Surrogate-model predictions

GaSb, Li_Ga-V_Ga pair carrying total charge +1, zinc-blende; ML-predicted r2SCAN; migration barrier 1.21 eV
rutile GeO2, interstitially diffusing I carrying total charge +1; surrogate r2SCAN; rate-limiting migration barrier 0.74 eV
InP (F-43m), carbon hopping via vacancies, zinc-blende, on P's site, paired with a vacancy of P, charge -2; ML-estimated r2SCAN; migration barrier 2.08 eV
ZnO (P63mc), Ti migration by the interstitial mechanism, wurtzite, charge +2; surrogate r2SCAN; migration barrier 1.14 eV
Al2O3, mobile interstitial Fe, q = +2, θ-phase; ML-predicted HSE06; migration barrier 0.56 eV
TaC (Fm-3m), Nb_C + V_C complex, rock-salt; ML-r2SCAN; rate-limiting migration barrier 4.23 eV
ZrSiO4, interstitially diffusing C, q = +2, zircon-type; surrogate r2SCAN; migration barrier 1.63 eV
monoclinic HfO2, vacancy-assisted Re on Hf sites (with V_Hf) with charge -1; surrogate r2SCAN; energy barrier for diffusion (excluding formation) 3.54 eV
HfZrO4 (Pc), Ag migration by the interstitial mechanism, ordered ferroelectric, charge 0; estimated HSE06; long-range migration barrier 1.14 eV
C (Fd-3m), Zn_i^+2, diamond-cubic; ML-predicted r2SCAN; activation energy for migration 1.23 eV
ZrO2 (P42/nmc), migration of interstitial palladium, tetragonal, charge +1; ML-r2SCAN; activation energy for migration 1.74 eV
BeO (P63mc), C migration by the interstitial mechanism, wurtzite, charge +2; ML-estimated HSE06; hopping barrier for long-range diffusion 1.89 eV
BAs (F-43m), Br migration by the interstitial mechanism, zinc-blende, charge -1; estimated r2SCAN; migration barrier 1.3 eV
SiC (P63mc), vacancy-mediated Ta_C (V_C partner) carrying total charge +1, 4H; ML-r2SCAN; diffusion barrier 4.59 eV
Sc2O3 (Ia-3), migration of interstitial Ge, bixbyite, charge +2; ML-HSE06; kinetic barrier to long-range diffusion 1.72 eV
CdTe (F-43m), Si(i)^+4, zinc-blende; ML-HSE06; migration energy 1.44 eV